Task: estimate the ML-DFT-r2SCAN result for a neutral Ni vacancy in TiNi2Mg (Cmcm) (Ni-rich).
Answer: formation energy 1.38 eV

Q: What does ML-DD-RSH-CAM with spin-orbit coupling give for tetragonal Sr₄CaO₅ (I4/m, tetragonal)?
A: The estimated band gap is 6.54 eV.

Task: estimate the ML-DFT-r2SCAN result for monoclinic Mg₆Al₃Ga₄W₂ (P2/c, monoclinic).
Answer: formation energy -0.05 eV per atom

Q: What does an ML model of a calculation of effective masses (r2SCAN on HSE06's structure, without spin-orbit coupling) give for cubic TlBaMnTaO₆ (F-43m, cubic)?
A: The mean hole mass is 2.49 mₑ.